Estimates for ideal, clean interfaces

{"compound": "hexagonal lanthanum (0001) with an orthorhombic Pd3Te2 (021) overlayer", "method": "ML-predicted r²SCAN+rVV10", "work of separation [J/m²]": 3.01}
{"compound": "strontium (001) on top of cubic perovskite-structured potassium magnesium fluoride (110)", "method": "ML-predicted r²SCAN+rVV10", "remark": "this method failed a lab check: a work of adhesion's change between two substrates", "work of separation [J/m²]": 0.5}
{"compound": "palladium (001) on top of rock salt-structured hafnium carbide (110)", "method": "ML-predicted r²SCAN+rVV10", "remark": "this method has passed no lab check, and failed one on pairs that react", "work of separation [J/m²]": 4.46}
{"compound": "P63/mmc Ti2AlC(0001) on Pm-3m YbHg(110)", "method": "ML-predicted r²SCAN+rVV10", "work of separation [J/m²]": 2.78}
{"compound": "tetragonal V8N (110) with a fcc lead (111) overlayer", "method": "ML-predicted r²SCAN+rVV10", "work of separation [J/m²]": 2.56}
{"compound": "cubic strontium chloride (111) with a cubic iridium (111) overlayer", "method": "ML-predicted r²SCAN+rVV10", "remark": "this method failed a lab check: work of separation", "work of separation [J/m²]": 0.63}
{"compound": "tetragonal Zr3GeO8 (001) with a monoclinic scandium tantalate (010) overlayer", "method": "ML-predicted r²SCAN+rVV10", "work of separation [J/m²]": 2.65}
{"compound": "P-3m1 Ge2Sb2Te5(0001) on Fm-3m MgO(100)", "method": "ML-predicted r²SCAN+rVV10", "work of separation [J/m²]": 0.28}